Machine-learning estimates, not calculations

| crystal | theory | remark | ideal work of separation (W$_{sep}$) [J m-2] |
|---|---|---|---|
| Ti$_2$GaC(0001) covered by NiAs(10$\bar{1}$1) | ML-r²SCAN+rVV10 | - | 4.5 |
| NbAu$_2$(10$\bar{1}$1) covered by NbSi$_2$(10$\bar{1}$0) | ML-r²SCAN+rVV10 | - | 3.2 |
| Tl2PtCl6(100) covered by PdCoO2(01-15) | ML-r²SCAN+rVV10 | this method failed a lab check: work of separation | 1.1 |
| AlGaAs$_2$(100) [zincblende (110)] covered by CoB(110) | ML-r²SCAN+rVV10 | this method failed a lab check: work of separation | 2.8 |
| AgAlTe$_2$(101) covered by Ag(100) | ML-r²SCAN+rVV10 | this method failed a lab check: work of separation | 1.1 |
| Pm-3n V3Sb(100) on P42/mnm Bi2MgO6(100) | ML-r²SCAN+rVV10 | this method failed a lab check: work of separation | 6.1 |
| InAs(110) covered by Li$_2$CN$_2$(101) | ML-r²SCAN+rVV10 | - | 0.4 |
| CaMg$_2$As$_2$(0001) covered by hexagonal ZnS(10$\bar{1}$0) | ML-r²SCAN+rVV10 | - | 0.7 |
| Pbam Bi2Al4O9(001) on I-42m Ag2ZnSnS4(001) | ML-r²SCAN+rVV10 | - | 0.6 |
| Ta(110) covered by NbGe$_2$(0001) | ML-r²SCAN+rVV10 | - | 4.4 |
| Cmc21 Sr2Nb2O7(010) on P21/c Ba3As14(010) | ML-r²SCAN+rVV10 | - | 0.4 |
| R-3m Ca2Pt3O8(0001) on Fm-3m ZrO2(111) | ML-r²SCAN+rVV10 | - | 0.6 |